README: all listed values are machine-learned estimates of what the stated method would give and should not be cited as calculations or measurements. Some random noise has been added.

For aluminium diboride-type MgB2(10-11) covered first with F at a dose of 1.2e15 cm^-2 and then with Al(001) (remark: this method has passed no lab check, and failed one on pairs that react), ML-estimated r2SCAN+rVV10 gives the film-substrate work of separation (including relaxation, with the impurity remaining on the surface where it is more stable) as 1.0 J/m².
Within ML-estimated r2SCAN, the relaxed work of adhesion for Ni(111) deposited over an amount of H equivalent to 0.12 ML on orthorhombic perovskite-type LaInO3(100) (remark: not checked against measurements) comes to 1.4 J/m².
Checked the ML-estimated r2SCAN+rVV10 separation energy per unit area (after relaxation, impurity kept on the side that minimizes the energy) for Sc(0001) on CrB-type VB(101) with O at 13.3 atoms per nm² trapped beneath the film (remark: this method has passed no lab check, and failed one on pairs that react) and got 2.46 J/m².
Result for Os(0001) on C-ended tungsten carbide-type WC(0001) with 3.4e14 Cl atoms per square centimetre where the two meet (remark: this method has passed no lab check, and failed one on pairs that react), ML-estimated r2SCAN+rVV10 level, work of adhesion (energy per area to part the interface into relaxed surfaces, leaving the impurity where the energy is lower): 2.15 J/m².
Question: For Rh(111) on K2NiF4-type Sr2TiO4(001) with B at an areal density of 9.3 nm^-2 trapped beneath the film (remark: not checked against measurements), what is the work of separation in ML-estimated r2SCAN? Answer: about 2.5 J/m².
The ML-estimated r2SCAN number for the separation energy per unit area (after relaxation, impurity kept on the side that minimizes the energy) of TiAl(101) on tetragonal zirconia-type HfO2(001) with 6.5 H atoms per square nanometre where the two meet (remark: not checked against measurements) is about 0.7 J/m².
At the ML-estimated r2SCAN+rVV10 level, the relaxed separation work for an interface holding B at 2/3 monolayer coverage between In(101) and TaN(110) (rock salt structure) (remark: this method has passed no lab check, and failed one on pairs that react) is about 1.7 J/m².
As for Al(001) bonded to C40-type TaSi2(11-21) with 6.1e14 atoms/cm² of Si in between (remark: not checked against measurements), the interfacial work of separation (both surfaces relaxed, impurity retained by the one that binds it more strongly) with ML-estimated r2SCAN comes out at about 1.4 J/m².
The ML-estimated r2SCAN result for the work of adhesion (energy per area to part the interface into relaxed surfaces, leaving the impurity where the energy is lower) of an overlayer of Ag(111) on rutile-type OsO2(101) with Al at a dose of 5.1e14 cm^-2 at the buried interface (remark: not checked against measurements) is about 1.0 J/m².
At the ML-estimated r2SCAN+rVV10 level, the relaxed adhesion energy (work per area to split the interface, minimized over which surface keeps the impurity) for BaO-ended BaTiO3(001) (cubic perovskite structure) covered first with 12.6 atoms of P per square nanometre and then with Fe(110) (remark: this method failed a lab check: a work of adhesion's change between two substrates) is 0.9 J/m2.
The ML-estimated r2SCAN+rVV10 value of the film-substrate work of separation (including relaxation, with the impurity remaining on the surface where it is more stable) for the TiAl(101)/Al-ended V2AlC(0001) (211 MAX structure) junction incorporating Cl at a dose of 1.2e15 cm^-2 (remark: this method has passed no lab check, and failed one on pairs that react) is about 1.3 J/m2.
The short answer is that the ML-estimated r2SCAN+rVV10 work of separation (relaxed separated slabs minus the joined interface, per unit area, with the impurity on its preferred side) for Mo(110) bonded to Ga2O3(100) (β-gallia structure) with H impurities at 8.5e14 cm⁻² in between (remark: this method failed a lab check: a work of adhesion's change between two substrates) is 0.7 J/m2.
Our ML-estimated r2SCAN+rVV10 estimate of the work of separation (relaxed separated slabs minus the joined interface, per unit area, with the impurity on its preferred side) for Ni(001) deposited over N at a dose of 5.3e14 cm^-2 on TiO2-ended cubic perovskite-type SrTiO3(001) (remark: this method failed a lab check: a work of adhesion's change between two substrates) is 0.8 J/m2.
